Machine-learning estimates, not calculations

We ran ML-estimated HSE06 on tantalum in place of one aluminum atom paired with an oxygen atom at an interstitial site in α-Al2O3 (remark: shallow levels aren't counted) and found that its position of the -2/-4 level above the VBM is 7.97 eV.